Surrogate-model predictions

According to an ML model of a learned potential, glassy As28Se45S27 has a density of 3.66 g/cm3.
According to ML-r2SCAN+rVV10, SbIn7Se20 in Cm has an estimated energy gap of 0.96 eV.
According to ML-HSE, glassy Si0.52La0.48O1.132N0.419 (remark: a learned potential made the glass) has an estimated E_g including tail states of 4.30 eV.
At the ML-r2SCAN+rVV10, quasi-harmonic to first order level, sodium bromide in Fm-3m shows a mean linear thermal expansion coefficient at 300 K from r2SCAN of 34.7 ppm/K.
According to ML-r2SCAN with HSE06 band edges, Hf on Al's site in AlHfBO5 in P212121 (in the growth that favours it most) (remark: further charges may be stable) has a defect formation energy at mid-gap of 0.18 eV.
At the ML-r²SCAN level, Sc3RuN4 (scandium ruthenium nitride) in C2/m shows a plasma frequency ω_p of 1.89 eV.
According to ML-r2SCAN+rVV10 with HSE06 band edges, Nb incorporated on the Cs sublattice in Cs7Ce7In2Si7PtSe33 in P-1 (remark: further charges may be stable) has a (0/-) thermodynamic transition level above the valence band edge of 1.77 eV.
At the ML-r2SCAN+rVV10 level, Pm-3m TmTl(100) on P63mc CdSe(0001)A (remark: this method failed a lab check) shows a separation work of 2.28 J/m2.
At the ML-r²SCAN level, intermetallic Ba4Pd3In in Pmm2 shows an estimated energy gap of 0.00 eV.
According to ML-HSE06 with spin-orbit coupling where it matters, averaged at 300 K, over all directions, FrKSnO3 in C2/c (carriers: holes) has a HSE06 mean hole effective mass m_h* of 3.6 m_e.
According to ML-HSE, GeTa2O6 in Cc has an E_form of -2.53 eV atom⁻¹.
At the ML-r²SCAN level, NaCu7Sb8F48 in Fm-3m shows a G-modulus of 15.2 GPa.
At the ML-r2SCAN+rVV10 with HSE06 band edges level, Fd-3m ZnGa2O4(111) on F-43m InP(110), fit 2 shows a valence band offset E_v(ZnGa2O4) − E_v(InP) of -2.22 eV.
At the ML-r²SCAN level, K2Ni2Mo3O12 in P21/c shows a clamped-ion dielectric permittivity ε(∞) of 3.38.
At the ML model of the study of a defect (r2SCAN, against HSE06's band edges) level, interstitial Co in BaBeO2 in R-3c (remark: further charges may be stable) shows a defect formation energy at mid-gap under the most favorable growth conditions of 2.47 eV.
At the ML-r2SCAN+rVV10 level, glassy Hf0.53Zr0.23La0.13Al0.11O0.901N0.653 (remark: a learned potential made the glass) shows an E_form of -2.79 eV atom⁻¹.
At the ML-r²SCAN level, rubidium beryllium phosphate in Pna2_1 shows an ε(0) of 6.31.
According to ML-r2SCAN+U and HSE06, NaFe(SeO4)2 in C2/m has a clamped-ion dielectric permittivity ε(∞) of 3.08.
At the ML-GGA-PBEsol level, the (130) surface of Hf3InN in Cmcm shows a surface energy per unit area of 1.81 J/m2.
According to ML-HSE, C14H9F2NO in P2_1 has an estimated energy gap of 3.81 eV.
At the ML-r2SCAN+rVV10 level, PN4H8Br in P4/nbm shows a bulk elastic modulus of 18.9 GPa.
According to ML-r2SCAN+D3, glassy Ti16As31S53 (remark: a learned potential made the glass) has an E_form of -0.43 eV atom⁻¹.
At the ML-HSE level, the (31-1) surface of Ca2WO5 in C2/c (from the bulk band edges) shows an ionization potential of 7.54 eV.
According to ML-r²SCAN, intermetallic La2Au4Ga3Al in P-4m2 has an estimated energy gap of 0.00 eV.